{"formula": "LiSbTeO6", "sg": "P-31c", "xc": "ML-HSE", "estimated E_gap [eV]": 4.34}
{"formula": "C22H16Zn2N6O8", "sg": "P-1", "xc": "ML-HSE", "estimated E_gap [eV]": 4.07}
{"formula": "ordered Mg0.5Zn0.5As", "sg": "P21/c", "xc": "ML-HSE", "estimated E_gap [eV]": 0.99}
{"formula": "In6Sb2As3P", "sg": "R-3c", "xc": "ML-HSE", "estimated E_gap [eV]": 0.00}
{"formula": "ordered Ga3Si1.5Ge0.5S8", "sg": "Pmma", "xc": "ML-HSE", "estimated E_gap [eV]": 2.39}
{"formula": "HgCdS2", "sg": "I213", "xc": "ML-G0W0 with spin-orbit coupling", "estimated E_gap [eV]": 1.63}
{"formula": "C12H15NOS", "sg": "P-1", "xc": "ML-HSE", "estimated E_gap [eV]": 4.06}
{"formula": "Ba5Ce4ZrO15", "sg": "C2/m", "xc": "ML-HSE", "estimated E_gap [eV]": 4.30}
{"formula": "Cd4SbPI2", "sg": "I-42m", "xc": "ML-HSE", "estimated E_gap [eV]": 1.56}
{"formula": "TaP4O6Cl5", "sg": "I41/a", "xc": "ML-HSE", "estimated E_gap [eV]": 4.21}
{"formula": "YbSn2S4", "sg": "Cccm", "xc": "ML-HSE", "estimated E_gap [eV]": 0.00}
{"formula": "Rb5Sr3Cr2RhO12", "sg": "R-3c", "xc": "ML-HSE", "estimated E_gap [eV]": 2.09}
{"formula": "Si2H4BrN5O5", "sg": "Cc", "xc": "ML-HSE", "estimated E_gap [eV]": 4.80}
{"formula": "Tl3Pr2AcS6", "sg": "C2/m", "xc": "ML-HSE", "remark": "4f levels left out", "estimated E_gap [eV]": 2.42}
{"formula": "K6Mg4Ti3TeS12", "sg": "Fddd", "xc": "ML-DD-r2SCANH with spin-orbit coupling", "estimated E_gap [eV]": 3.32}
{"formula": "K2SrPo4O12", "sg": "R-3", "xc": "ML-HSE", "estimated E_gap [eV]": 1.72}
{"formula": "Li3TaTiO5", "sg": "P-1", "xc": "ML-HSE", "estimated E_gap [eV]": 1.31}
{"formula": "Be3Ga2Te6", "sg": "C2", "xc": "ML-HSE", "estimated E_gap [eV]": 1.69}
{"formula": "LiSiSe2", "sg": "F-43m", "xc": "ML-HSE", "estimated E_gap [eV]": 2.35}
{"formula": "Ba3Zn3I4O4", "sg": "Pnn2", "xc": "ML-HSE", "estimated E_gap [eV]": 3.98}
{"formula": "Ag8SnCd3Zn12Ga8S32", "sg": "P1", "xc": "ML-HSEsol", "estimated E_gap [eV]": 1.88}
{"formula": "AuInZrS3", "sg": "Cmcm", "xc": "ML-HSE", "estimated E_gap [eV]": 0.62}
{"formula": "CsRaNbSe4", "sg": "P21/m", "xc": "ML-HSE", "estimated E_gap [eV]": 2.67}
{"formula": "ordered Sc1.5Al0.5N", "sg": "P63/mmc", "xc": "ML-HSE", "estimated E_gap [eV]": 0.00}
{"formula": "Be4Sb2SiTe3", "sg": "I-4m2", "xc": "ML-HSE", "estimated E_gap [eV]": 1.52}
{"formula": "Cs4ZnSnSb2Te2", "sg": "Pccm", "xc": "ML-HSE", "estimated E_gap [eV]": 1.27}
{"formula": "HfCr4Ag6GeO18", "sg": "P-1", "xc": "ML-HSE", "estimated E_gap [eV]": 1.79}
{"formula": "Mg2MoO5", "sg": "C2/m", "xc": "ML-HSE", "estimated E_gap [eV]": 4.36}
{"formula": "ZnAl2Ge4O12", "sg": "C2", "xc": "ML-HSE", "estimated E_gap [eV]": 5.05}
{"formula": "FrRb5Mg5Br2Cl14", "sg": "I4mm", "xc": "ML-HSE", "estimated E_gap [eV]": 5.39}
{"formula": "AcNpPO2", "sg": "Cmcm", "xc": "ML-HSE", "estimated E_gap [eV]": 1.09}
{"formula": "La3NdP4O16", "sg": "Cm", "xc": "ML-HSE", "remark": "4f levels left out", "estimated E_gap [eV]": 7.12}